Machine-learning estimates, not calculations

Calculations on P-3m1 CaZn2P2(10-11) on Cmcm BaZnOS(010) with estimated r2SCAN+rVV10 yield a work of separation of 0.5 J m-2.
Calculations on the Im-3m V(110)/Pnma SrNbO₃(010) interface with estimated r2SCAN+rVV10 yield a work of separation of 3.3 J m-2.
Calculations on the I4/mcm Ta₂Ni(101)/Pnnm PtGe₂(010) interface with estimated r2SCAN+rVV10 yield a work of separation of 4 J m-2.
With estimated r2SCAN+rVV10, we obtain for the P6₃/mmc InGaO₃(10-12)/Pnma YScO₃(001) interface a work of separation of 2.4 J m-2.
With estimated r2SCAN+rVV10, we obtain for P-31m Ta2N(0001) on P63/mmc MoTe2(0001) (remark: this method failed a lab check: work of separation) a work of separation of 1.6 J m-2.
Calculations on the Cmcm CrB(021)/Cmcm ZrSi(010) interface with estimated r2SCAN+rVV10 yield a work of separation of 4.9 J m-2.
Calculations on the Fddd RuGa₂(111)/R-3m Ba₃As₂O₈(01-12) interface with estimated r2SCAN+rVV10 yield a work of separation of 0.9 J m-2.
With estimated r2SCAN+rVV10, we obtain for the P6₃/mmc TaS₂(0001)/P6₃mc ZnO(0001)B interface (remark: this method failed a lab check: work of separation) a work of separation of 0.8 J m-2.
Calculations on the Pnma TiB(001)/Pm-3m CuAu₃(110) interface with estimated r2SCAN+rVV10 yield a work of separation of 3.6 J m-2.
Calculations on the I-42d CuInTe₂(110)/Fm-3m Cs₂SnCl₆(110) interface with estimated r2SCAN+rVV10 yield a work of separation of 0.2 J m-2.
With estimated r2SCAN+rVV10, we obtain for the Fm-3m Ca(110)/C2/m Ni₃Sn₄(100) interface a work of separation of 2.2 J m-2.
With estimated r2SCAN+rVV10, we obtain for P21/c Co2Al9(001) on Fm-3m VN(100) a work of separation of 2.1 J m-2.
With estimated r2SCAN+rVV10, we obtain for P63/mmc Hf2S(10-10) on Imma Ca3GeO(110) (remark: this method failed a lab check: work of separation) a work of separation of 1.9 J m-2.
With estimated r2SCAN+rVV10, we obtain for the Pm-3m TiRu(111)/P6₃/mmc Re(0001) interface a work of separation of 4.7 J m-2.
With estimated r2SCAN+rVV10, we obtain for the P6₃/mmc Er(10-10)/R-3m NaScO₂(10-11) interface (remark: this method failed a lab check: work of separation) a work of separation of 1.5 J m-2.
With estimated r2SCAN+rVV10, we obtain for the Fm-3m VN(100)/Pm-3m TmAu(110) interface a work of separation of 2.1 J m-2.
With estimated r2SCAN+rVV10, we obtain for the P6/mmm TaB₂(10-12)/Fm-3m SnTe(110) interface (remark: this method failed a lab check: work of separation) a work of separation of 1.7 J m-2.
Calculations on Fm-3m Co2MnSn(100) on Fm-3m Ir(111) with estimated r2SCAN+rVV10 yield a work of separation of 5 J m-2.
With estimated r2SCAN+rVV10, we obtain for the Fm-3m InTe(100)/I4/mmm Ca₄Bi₂O(001) interface (remark: this method failed a lab check: work of separation) a work of separation of 0.5 J m-2.
With estimated r2SCAN+rVV10, we obtain for P42/mnm RuO2(100) on Pca21 PtGeSe(010) (remark: this method failed a lab check: work of separation) a work of separation of 0.6 J m-2.
Calculations on the Pm-3m ScPd₃(100)/I-42d AgAlTe₂(103) interface with estimated r2SCAN+rVV10 (remark: this method failed a lab check: work of separation) yield a work of separation of 2.1 J m-2.
With estimated r2SCAN+rVV10, we obtain for the I4/mcm Co₂B(110)/P-6m2 TaN(10-10) interface a work of separation of 3.1 J m-2.
Calculations on the P-4m2 HgCdTe₂(100) [zincblende (110)]/Fd-3m ZnGa₂O₄(110) interface with estimated r2SCAN+rVV10 yield a work of separation of 0.6 J m-2.
With estimated r2SCAN+rVV10, we obtain for the P6₃22 Ni₃N(0001)/P6₃/mmc SrAgP(10-10) interface (remark: this method failed a lab check: work of separation) a work of separation of 2 J m-2.